Machine-learning estimates, not calculations

{"formula": "Sm(0001) (P63/mmc)/Hf5Si3(10-10) (P63/mcm) interface", "xc": "surrogate r²SCAN+rVV10", "interfacial work of separation [J/m2]": 2.93}
{"formula": "Ir2Si(010) (Pnma)/TlCl(110) (Pm-3m) interface", "xc": "surrogate r²SCAN+rVV10", "remark": "this method failed a lab check: work of separation", "interfacial work of separation [J/m2]": 0.9}
{"formula": "B-terminated TaB2(0001) (aluminium diboride structure) with a Re(0001) overlayer", "xc": "surrogate r²SCAN+rVV10", "remark": "this method has passed no lab check, and failed one on pairs that react", "interfacial work of separation [J/m2]": 4.67}
{"formula": "Ru2Si(010) (Pnma)/K(100) (Im-3m) interface", "xc": "surrogate r²SCAN+rVV10", "interfacial work of separation [J/m2]": 1.27}
{"formula": "P63/mmc La(0001) on Fm-3m Cs2PbCl6(111)", "xc": "surrogate r²SCAN+rVV10", "remark": "this method failed a lab check: work of separation", "interfacial work of separation [J/m2]": 2.44}
{"formula": "Al(100) (Fm-3m)/MgAl2Se4(0001) (R-3m) interface", "xc": "surrogate r²SCAN+rVV10", "remark": "this method failed a lab check: work of separation", "interfacial work of separation [J/m2]": 0.25}
{"formula": "V-terminated SrVO3(001) (cubic perovskite structure) with a Zr(0001) overlayer", "xc": "surrogate r²SCAN+rVV10", "remark": "this method has passed no lab check, and failed one on pairs that react", "interfacial work of separation [J/m2]": 3.63}
{"formula": "Mo2GaC(0001) (P63/mmc)/Nd2O2Te(103) (I4/mmm) interface", "xc": "surrogate r²SCAN+rVV10", "remark": "this method failed a lab check: work of separation", "interfacial work of separation [J/m2]": 2.02}
{"formula": "BiPO4(0001) (P3121)/Si(111) (Fd-3m) interface", "xc": "surrogate r²SCAN+rVV10", "interfacial work of separation [J/m2]": 1.89}
{"formula": "BaAu2P4(001) (Fddd)/CeO2(111) (Fm-3m) interface", "xc": "surrogate r²SCAN+rVV10", "interfacial work of separation [J/m2]": 1.02}
{"formula": "TiNiSn(100) (F-43m)/BaHCl(101) (P4/nmm) interface", "xc": "surrogate r²SCAN+rVV10", "interfacial work of separation [J/m2]": 1.33}
{"formula": "Ir(111) on NaF(110) (rock salt structure)", "xc": "surrogate r²SCAN+rVV10", "remark": "this method failed a lab check: a work of adhesion's change between two substrates", "interfacial work of separation [J/m2]": 0.6}
{"formula": "YbHg(110) (Pm-3m)/CdSe(11-20) (P63mc) interface", "xc": "surrogate r²SCAN+rVV10", "remark": "this method failed a lab check: work of separation", "interfacial work of separation [J/m2]": 1.39}
{"formula": "I4/mcm Ta5Si3(110) on Fm-3m Al(111)", "xc": "surrogate r²SCAN+rVV10", "interfacial work of separation [J/m2]": 3.51}
{"formula": "ZrC(100) (Fm-3m)/Hf(10-11) (P63/mmc) interface", "xc": "surrogate r²SCAN+rVV10", "interfacial work of separation [J/m2]": 3.31}
{"formula": "Ti(0001) (P63/mmc)/BaSnO3(110) (Pm-3m) interface", "xc": "surrogate r²SCAN+rVV10", "remark": "this method failed a lab check: work of separation", "interfacial work of separation [J/m2]": 4.08}
{"formula": "ThRh3(111) (Pm-3m)/Na(100) (Im-3m) interface", "xc": "surrogate r²SCAN+rVV10", "interfacial work of separation [J/m2]": 1.35}
{"formula": "TaN(10-10) (P-62m)/HfB12(111) (Fm-3m) interface", "xc": "surrogate r²SCAN+rVV10", "interfacial work of separation [J/m2]": 5.05}
{"formula": "P63/mmc Nb2GaC(0001) on P6/mmm YSi2(11-20)", "xc": "surrogate r²SCAN+rVV10", "interfacial work of separation [J/m2]": 3.51}
{"formula": "C2/m Pt3Si(10-1) on Im-3m Fe(110)", "xc": "surrogate r²SCAN+rVV10", "interfacial work of separation [J/m2]": 3.97}
{"formula": "Y5Si3(10-10) (P63/mcm)/TiAl3(101) (I4/mmm) interface", "xc": "surrogate r²SCAN+rVV10", "interfacial work of separation [J/m2]": 2.62}
{"formula": "Fm-3m Pt(111) on R-3c Fe2O3(0001)", "xc": "surrogate r²SCAN+rVV10", "remark": "this method failed a lab check: work of separation", "interfacial work of separation [J/m2]": 1.9}
{"formula": "Co2Si(100) (Pnma)/V2GaC(0001) (P63/mmc) interface", "xc": "surrogate r²SCAN+rVV10", "interfacial work of separation [J/m2]": 5.3}
{"formula": "Nb2Se(001) (C2/m)/Pd(111) (Fm-3m) interface", "xc": "surrogate r²SCAN+rVV10", "interfacial work of separation [J/m2]": 2.47}
{"formula": "HoTl(110) (Pm-3m)/PtTe2(0001) (P-3m1) interface", "xc": "surrogate r²SCAN+rVV10", "interfacial work of separation [J/m2]": 1.33}
{"formula": "Pmmn Ag3Sn(100) on Fddd TiSi2(111)", "xc": "surrogate r²SCAN+rVV10", "interfacial work of separation [J/m2]": 1.38}
{"formula": "NbAs2(20-1) (C2/m)/V3Sb(100) (Pm-3n) interface", "xc": "surrogate r²SCAN+rVV10", "interfacial work of separation [J/m2]": 3.03}
{"formula": "Pm-3n Mo3Ge(100) on P4/nmm TaMoN(001)", "xc": "surrogate r²SCAN+rVV10", "interfacial work of separation [J/m2]": 2.35}
{"formula": "VFeSb(110) (F-43m)/TiO2(110) (P42/mnm) interface", "xc": "surrogate r²SCAN+rVV10", "interfacial work of separation [J/m2]": 1.11}
{"formula": "P21/c HfO2(10-1) on Pmc21 AlInN2(010) [wurtzite (10-10)]", "xc": "surrogate r²SCAN+rVV10", "interfacial work of separation [J/m2]": 2.14}
{"formula": "Hf2N2S(0001) (P-3m1)/Ag2SeO4(001) (Fddd) interface", "xc": "surrogate r²SCAN+rVV10", "interfacial work of separation [J/m2]": 1.19}
{"formula": "P4/mmm CuAu(001) on Pm-3m BaSnO3(100)", "xc": "surrogate r²SCAN+rVV10", "remark": "this method failed a lab check: work of separation", "interfacial work of separation [J/m2]": 2.25}